ML estimates for real and hypothetical materials (not calculations)

Within ML-r2SCAN meta-GGA, an Ag₃Sc gate electrode on amorphous Al₂O₃ (remark: a learned potential made the glass) is found to have a unrelaxed work of separation of 1.9 J/m².
Within ML-r2SCAN meta-GGA, a Si₃Mn gate electrode on amorphous Al₂O₃ (remark: a learned potential made the glass) is found to have a unrelaxed work of separation of 1.3 J/m².
a MnRu gate electrode on amorphous Al₂O₃ was studied in ML-r2SCAN meta-GGA (remark: a learned potential made the glass), where its unrelaxed work of separation equals 1.6 J/m².
a GaPb gate electrode on amorphous HfO₂ was studied in ML-r2SCAN meta-GGA (remark: a learned potential made the glass), where its unrelaxed work of separation equals 0.3 J/m².
Within ML-r2SCAN meta-GGA, a crystalline HfPt gate electrode on amorphous ZrO₂, interfacial oxygen 7 nm⁻² (remark: a learned potential made the glass) is found to have a unrelaxed work of separation of 4.3 J/m².
an OsRu gate electrode on amorphous HfSiO₄, interfacial oxygen 7 nm⁻² was studied in ML-r2SCAN meta-GGA (remark: a learned potential made the glass), where its unrelaxed work of separation equals 0.9 J/m².
Within ML-r2SCAN meta-GGA, a crystalline HfMoC₂ gate electrode on amorphous HfO₂, interfacial oxygen 2 nm⁻² (remark: a learned potential made the glass) is found to have a unrelaxed work of separation of 3.7 J/m².
Within ML-r2SCAN meta-GGA, a largely disordered LaRe gate electrode on amorphous ZrO₂ (remark: a learned potential made the glass) is found to have a unrelaxed work of separation of 4.1 J/m².